Machine-learning estimates.

We ran ML-r2SCAN on a (02-21)-oriented GeNbO6Sb surface in P3 and found that its ionization potential is 6.75 eV. When the (0001) surface of GaBSe3 in P321 is calculated with ML-r2SCAN+rVV10, the ionization potential is 5.73 eV. We ran ML-r2SCAN on the (010) surface of Ca2BeP2 in Cmc21 and found that its ionization potential is 3.30 eV. When a (0001)-oriented NiO4V2 surface in P-3m1 is calculated with ML-r2SCAN+U, the ionization potential is 6.17 eV. When the (001) surface of Cs3Ca2Cl7 in I4/mmm is calculated with ML-r2SCAN, the ionization potential is 6.49 eV. We ran ML-r2SCAN on a (112)-oriented As2F2GaNaSr2 surface in P-4m2 and found that its ionization potential is 3.73 eV. We ran ML-r2SCAN on a (401)-oriented MgN4ReSc surface in Pnma and found that its ionization potential is 5.33 eV. We ran ML-r2SCAN+rVV10 on the (111) surface of K6O(SO4)2 in Fm-3m and found that its ionization potential is 3.49 eV. We ran ML-r2SCAN on a (001)-oriented O5SiV surface in P4/n and found that its ionization potential is 7.91 eV. When a (01-18)-oriented NaO2Sc surface in R-3m is calculated with ML-r2SCAN+rVV10, the ionization potential is 4.91 eV. When the (111) surface of SrLa2PtO6 in P21/c is calculated with ML-r2SCAN+rVV10, the ionization potential is 4.63 eV. When the (110) surface of Cs2MgTiTe4 in C2/c is calculated with ML-r2SCAN, the ionization potential is 4.34 eV. We ran ML-r2SCAN on a (10-12)-oriented magnesium antimonate surface in P-31m and found that its ionization potential is 7.40 eV. When the (001) surface of Cs3GeF7 in P4/mbm is calculated with ML-r2SCAN, the ionization potential is 5.85 eV. We ran ML-r2SCAN on the (31-1) surface of Au2Ta4O11 in Cc and found that its ionization potential is 6.42 eV. When a (100)-oriented AsCuSe3Tl surface in P21/c is calculated with ML-r2SCAN+rVV10, the ionization potential is 4.87 eV. We ran ML-r2SCAN+rVV10 on a (110)-oriented RbZnPO4·H2O surface in Pmn21 and found that its ionization potential is 5.84 eV. We ran ML-r2SCAN on a (110)-oriented As2Ga surface in Cc and found that its ionization potential is 5.12 eV. When a (010)-oriented GaMg2N4Sb surface in Pc is calculated with ML-r2SCAN+rVV10, the ionization potential is 5.21 eV. We ran ML-r2SCAN on the (001) surface of Ag2ScTlHf2Se8 in P2221 and found that its ionization potential is 5.71 eV. When the (001) surface of Ca2MgAs2 in P21/c is calculated with ML-r2SCAN+rVV10, the ionization potential is 3.78 eV. We ran ML-r2SCAN+rVV10 on a (11-2)-oriented Mg5N5Np surface in C2/m and found that its ionization potential is 3.39 eV. We ran ML-r2SCAN on a (11-20)-oriented HfO3Zn surface in P63mc and found that its ionization potential is 6.67 eV. When a (01-11)-oriented N2Na2Ti surface in P-3m1 is calculated with ML-r2SCAN, the ionization potential is 2.52 eV.